## W4PtC3 [P-6m2]
ML-DFT (r2SCAN) results
shear modulus of elasticity: 210 GPa